Ag5Sn3 in Cmcm | ML-r2SCAN | hydrostatic bulk modulus 75 GPa
cubic PbTiO3(100)/cubic AlP(110) heterojunction | ML-r2SCAN+rVV10 with HSE06 band edges | conduction offset (film less substrate) -1.02 eV